Rough figures, taken from calculations and perturbed at random

When the N–Nb complex (N(O)–Nb(Hf)) in monoclinic HfO2 is calculated with approximate HSE06 hybrid DFT (remark: the host may rearrange around N_O–Nb_Hf(+4)), the (4+/3+) charge transition level above the VBM is 1.42 eV.
When Mg on Si's site next to interstitial H in alpha-quartz SiO2 [P3221] is calculated with approximate HSE06 hybrid DFT, the (0/1-) charge transition level above the VBM is 1.61 eV.